Surrogate-model predictions

| formula | space group | system | theory | remark | ε(+2/+1) above the valence band maximum [eV] |
|---|---|---|---|---|---|
| alpha-quartz SiO2 | P3221 | P_O-H_i pair | ML-HSE06 | shallow levels aren't counted | 1.39 |